Approximate values: calculated results with some random noise added.

Approximate r2SCAN ΔE$_{seg}$ (bulk Si → interface) for the Si$_{0.5}$Ge$_{0.5}$/Si(111) heterostructure with an interfacial Ge or Si atom replaced by Sn (1.95×10¹⁴ per cm²) (remark: the alloy is an ordered stand-in): about -0.10 eV.
For a system consisting of the Si$_{0.5}$Ge$_{0.5}$/Ge(001) heterojunction with an interfacial Ge or Si atom replaced by Sn (1.55×10¹⁴ per cm²) (remark: the alloy is an ordered stand-in), the approximate r2SCAN energy at the substitutional site in the second Ge atomic layer relative to the main interface site is 0.04 eV.
Approximate HSE06 puts the association energy (isolated defects minus complex) for neutral defects for a F$_{O}$-Sn$_{Hf}$ pair in monoclinic HfO$_2$ (P2$_1$/c) at about 1.0 eV.
Q: What is the approximate r2SCAN with HSE06 band edges Schottky barrier Φ$_n$ for AuZn on GaAs(001) (remark: this method failed its lab check)? A: about 1.27 eV.
Approximate HSE06 with spin–orbit coupling shift in the Schottky barrier for electrons for sample 2 of Si$_{0.5}$Ge$_{0.5}$ contacted by amorphous Ti$_{0.62}$(Si,Ge)0.38 with the Si atom at site 1 of plane 3 (adjacent to 1 Ge and 3 Si) replaced by P: -0.55 eV.
In this work, the metastable transition level ε(4+/3+) measured from the VBM for a N$_{O}$ center in ferroelectric orthorhombic HfO$_2$ at the approximate r2SCAN level is about 0.14 eV.
Result for a N$_{O}$-Si$_{Sc}$ pair in bixbyite Sc$_2$O$_3$, approximate HSE06 level, transition level ε(5+/4+) measured from the VBM: 0.64 eV.
Note that the approximate r2SCAN segregation energy E$_{seg}$ from the Si$_{0.75}$Ge$_{0.25}$ interior for the Si$_{0.75}$Ge$_{0.25}$/Si(001) heterostructure with an interfacial Ge or Si atom replaced by Be (0.84×10¹⁴ per cm²) (remark: the alloy is an ordered stand-in) is about 0.1 eV.
Applied to a C$_{O}$-Li$_{i}$ pair in monoclinic HfO$_2$, approximate PBE0 gives the transition level ε(0/1-) measured from the VBM as about 3.22 eV.
The predicted energy barrier for three-dimensional migration for migration of the F$_{O}$–V$_{O}$ pair in TiO$_2$ (P4$_2$/mnm, rutile, q=+3) (remark: The guest and the vacancy have formal charges of one sign, so they may repel, and be kept together only by the definition), using approximate r2SCAN, is 1.3 eV.
The approximate HSE06 value of the association energy (isolated defects minus complex) for neutral defects for N on O's site next to a vacancy of Ga in InGaZnO4 (P2/m, an ordered alloy) (remark: the host may rearrange around N_O–v_Ga(0); the host may rearrange around v_Ga(0); v_Ga can rearrange into a lower defect) is 3.97 eV.
The Schottky barrier Φ$_p$ that approximate r2SCAN with HSE06 band edges assigns to Ho on GaAs(110) (remark: this method failed a lab check: a barrier's change between two contacts on one III–V crystal; this method failed a lab check: a barrier's change between two nitrides or other such compounds on Si or Ge; 4f levels left out) is 0.5 eV.
What does approximate r2SCAN give for the highest transition state energy for dopant hopping of As migration by the vacancy mechanism in Si (Fd-3m, diamond-cubic, on Si's site, paired with a vacancy of Si, charge -1, unpaired electrons: 2) (remark: If the spin changes on the way, to 0 unpaired electrons, the barrier in r2SCAN could be as low as 1.15 eV; If the spin changes on the way, to 0 unpaired electrons, the barrier in HSE06 could be as low as 1.19 eV)? 1.32 eV.
Result for GaAs/In0.1875Ga0.8125As0.9375P0.0625 on GaAs(110), approximate HSE06 with spin–orbit coupling level, CBO (second layer − the first layer): about -0.32 eV.
In the case of As on Si's site next to interstitial Cl in diamond cubic Si (Fd-3m), the association energy (isolated defects minus complex) for neutral defects from approximate HSE06 is about 0.74 eV.
This section concerns Mg in place of Ge or Si at the interface of Si0.5Ge0.5 on Ge(001) (1.55×10¹⁴ per cm²) (remark: the alloy is an ordered stand-in), whose E(impurity in Si$_{0.5}$Ge$_{0.5}$) − E(impurity in Ge) in approximate HSE06 is 0.5 eV.
